Estimates, from a fitted model

Here we consider Ag0.96Na0.04I, which has an ML-estimated band gap of 3.36 eV.
Worth remembering: Ge2MoSe3O12 has an ML-estimated volume per atom of 12.98 Å³.